A fitted model's guesses for real and hypothetical materials (not simulated directly)

a-Al2O3 covered by Al3Ba | ML-r2SCAN (remark: a learned potential made the glass; this method failed a lab check) | Φ_m,eff 3.32 eV
a-HfO2 covered by largely disordered W3Zn | ML-r2SCAN (remark: a learned potential made the glass; this method failed a lab check) | Φ_m,eff 3.93 eV
crystalline Zr3NbN4 on amorphous ZrO2 | ML-r2SCAN (remark: a learned potential made the glass; this method failed a lab check) | Φ_m,eff 3.48 eV
Ru3Tl on amorphous HfO2 | ML-r2SCAN (remark: a learned potential made the glass; this method failed a lab check) | Φ_m,eff 4.17 eV
a-HfSiO4 covered by largely disordered V3Ni, interfacial oxygen 7 nm⁻² | ML-r2SCAN (remark: a learned potential made the glass; this method failed a lab check) | Φ_m,eff 4.51 eV
FeTa on amorphous HfO2 | ML-r2SCAN (remark: a learned potential made the glass; this method failed a lab check) | Φ_m,eff 3.80 eV
a-ZrO2 covered by Be3Ta, interfacial oxygen 2 nm⁻² | ML-r2SCAN (remark: a learned potential made the glass; this method failed a lab check) | Φ_m,eff 3.77 eV
crystalline Lu3Ti on amorphous ZrO2 with 7 O/nm² between them | ML-r2SCAN (remark: a learned potential made the glass; this method failed a lab check) | Φ_m,eff 3.44 eV
crystalline Ni3Ta on amorphous Al2O3 | ML-r2SCAN (remark: a learned potential made the glass; this method failed a lab check) | Φ_m,eff 4.33 eV
a-ZrO2 covered by Lu3Cu | ML-r2SCAN (remark: a learned potential made the glass; this method failed a lab check) | Φ_m,eff 3.58 eV
a-HfO2 covered by TaPb | ML-r2SCAN (remark: a learned potential made the glass; this method failed a lab check) | Φ_m,eff 4.22 eV
crystalline NbTaN2 on amorphous HfO2 | ML-r2SCAN (remark: a learned potential made the glass; this method failed a lab check) | Φ_m,eff 4.49 eV
a-SiO2 covered by Tc3Mo | ML-r2SCAN (remark: a learned potential made the glass; this method failed a lab check) | Φ_m,eff 4.10 eV
a-HfO2 covered by PbZr | ML-r2SCAN (remark: a learned potential made the glass; this method failed a lab check) | Φ_m,eff 3.66 eV
a-HfSiO4 covered by Zr3Pb, interfacial oxygen 4.5 nm⁻² | ML-r2SCAN (remark: a learned potential made the glass; this method failed a lab check) | Φ_m,eff 4.07 eV
largely disordered Zr3Cu on amorphous ZrO2 with 7 O/nm² between them | ML-r2SCAN (remark: a learned potential made the glass; this method failed a lab check) | Φ_m,eff 3.57 eV
a-HfO2 covered by largely disordered CuTi, interfacial oxygen 7 nm⁻² | ML-r2SCAN (remark: a learned potential made the glass; this method failed a lab check) | Φ_m,eff 3.90 eV
Hf3Ni on amorphous HfO2 with 7 O/nm² between them | ML-r2SCAN (remark: a learned potential made the glass; this method failed a lab check) | Φ_m,eff 3.50 eV
a-ZrO2 covered by crystalline Ta3ZrN4, interfacial oxygen 7 nm⁻² | ML-r2SCAN (remark: a learned potential made the glass; this method failed a lab check) | Φ_m,eff 4.45 eV
a-Al2O3 covered by AlBa | ML-r2SCAN (remark: a learned potential made the glass; this method failed a lab check) | Φ_m,eff 3.26 eV
a-ZrO2 covered by crystalline HfZrN2 | ML-r2SCAN (remark: a learned potential made the glass; this method failed a lab check) | Φ_m,eff 3.63 eV
a-ZrO2 covered by Ta3Sb | ML-r2SCAN (remark: a learned potential made the glass; this method failed a lab check) | Φ_m,eff 4.14 eV
a-SiO2 covered by NbRu | ML-r2SCAN (remark: a learned potential made the glass; this method failed a lab check) | Φ_m,eff 4.10 eV
a-ZrO2 covered by crystalline Ag3Pa | ML-r2SCAN (remark: a learned potential made the glass; this method failed a lab check) | Φ_m,eff 3.73 eV
a-HfSiO4 covered by Ti3Sc | ML-r2SCAN (remark: a learned potential made the glass; this method failed a lab check) | Φ_m,eff 3.79 eV
a-ZrO2 covered by crystalline W3TiC4 | ML-r2SCAN (remark: a learned potential made the glass; this method failed a lab check) | Φ_m,eff 4.17 eV
a-ZrO2 covered by crystalline Pd3ZrC4 | ML-r2SCAN (remark: a learned potential made the glass; this method failed a lab check) | Φ_m,eff 4.06 eV
a-ZrO2 covered by largely disordered LaZr, interfacial oxygen 7 nm⁻² | ML-r2SCAN (remark: a learned potential made the glass; this method failed a lab check) | Φ_m,eff 3.46 eV
a-SiO2 covered by AuW | ML-r2SCAN (remark: a learned potential made the glass; this method failed a lab check) | Φ_m,eff 4.42 eV
a-ZrO2 covered by crystalline NbYN2, interfacial oxygen 2 nm⁻² | ML-r2SCAN (remark: a learned potential made the glass; this method failed a lab check) | Φ_m,eff 3.81 eV
a-ZrO2 covered by Mo3Hf | ML-r2SCAN (remark: a learned potential made the glass; this method failed a lab check) | Φ_m,eff 3.90 eV
a-Al2O3 covered by crystalline Hf3WN4 | ML-r2SCAN (remark: a learned potential made the glass; this method failed a lab check) | Φ_m,eff 4.87 eV